Surrogate-model predictions

P-4m2 InGaAs2 (001) [zincblende (100)] with a R-3m KDyS2 (10-14) overlayer; surrogate r2SCAN+rVV10; interface separation energy: 0.75 J m⁻²